Machine-learning estimates for known or invented materials (not simulated directly):

| Formula | Space group | System | Method | Result |
|---|---|---|---|---|
| Dy$_2$SeSF$_2$ | Cc | - | ML-r²SCAN | F$_{vib}$(1000 K) -360 meV atom⁻¹ |
| Hg$_2$(BF$_4$)F$_3$ | Pnma | - | ML-r2SCAN+SOC | valence-band spin-splitting strength α$_v$ 0.0000 eV Å |
| Y$_2$Al$_2$HfSi | Amm2 | - | ML-r²SCAN | mass per unit volume 5.67 g cm⁻³ |
| ZnCo(CO3)2 | P-1 | - | ML-r2SCAN+U | energy offset of the next same-spin conduction band 0.37 eV |
| Sr$_2$NBr | R-3m | - | ML-r2SCAN shifted to the HSE06 gap | predicted absorption onset relative to the band gap 0.069 eV |
| KLu$_2$CuSe$_4$ | R3m | - | ML-r2SCAN+rVV10 | volume per atom 25.1 Å3/atom |
| LiBiSnSe$_4$ | Imma | - | ML-r2SCAN+rVV10 | real part ε$_1$ of the complex permittivity for 633 nm light 10.2 |
| Rb$_3$Sc(PO$_4$)$_2$ | P-3 | - | ML-r²SCAN | pressure coefficient of the band gap dE_g/dP 46 meV/GPa |
| CuPd(BO$_3$)$_2$ | R-3 | - | ML-r2SCAN+U | m*$_{DOS}$ (electrons) 6.7 m₀ |
| TaVMo$_6$ | Amm2 | - | ML-r²SCAN | imaginary dielectric function ε$_2$ (interband only) at 0.5 eV 47 |
| Ta$_6$Zn$_2$Co$_7$Pd$_3$Pt$_4$ | P31m | - | ML-r²SCAN | reflectivity at 650 nm 53.4 % |
| Ba2H2BrCl | P4mm | - | ML-r2SCAN shifted to the HSE06 gap | predicted absorption onset relative to the band gap 0.638 eV |
| La$_2$Ag$_4$GaNi$_3$ | P-4m2 | - | ML-r²SCAN | elastic constant C$_{44}$ 23.8 GPa |
| SrAuPd | Immm | - | ML-r²SCAN | −ε$_1$/ε$_2$ at 633 nm 0.09 |
| NbRuIrZn | F-43m | - | ML-r²SCAN | charge-current spin polarization P$_j$ 13 % |
| Ge$_3$MnO$_4$ | P2/c | - | ML-r²SCAN | energy offset of the next same-spin conduction band 0.22 eV |
| AcCuGa4 | Cmcm | - | ML-r²SCAN | DOS at the Fermi level 0.325 per eV per atom |
| Ta$_3$Al$_2$VO$_9$ | C2/m | - | ML-r2SCAN+U | largest on-site spin moment (sphere-integrated) 1.99 μB |
| Sn$_3$Ir$_2$Pd$_9$ | Cmcm | - | ML-GGA-PBEsol | mass per unit volume 13.0 g cm⁻³ |
| Rb$_2$In$_{12}$Ir$_3$SO$_{24}$F$_5$ | R3m | temperature: 300 K | ML-r2SCAN+rVV10 | isochoric heat capacity Cv 2.33 MJ/(m³ K) |
| Mg$_2$Cd$_3$S$_5$ | I-4m2 | (1110) face, from the bulk band edges | ML-HSE | EA 3.93 eV |
| Be$_3$MnTe$_4$ | P-43m | - | ML-r2SCAN+rVV10 | energy offset of the next same-spin conduction band 0.07 eV |
| Sr2LaMoO6 | C2/m | - | ML-r2SCAN+U and HSE06 | clamped-ion polarisability 18.8 Å³ per formula unit |
| double perovskite NiMnIn$_2$O$_6$ | - | - | ML-r2SCAN+rVV10 | E$_{coh}$ per atom 4.92 eV atom⁻¹ |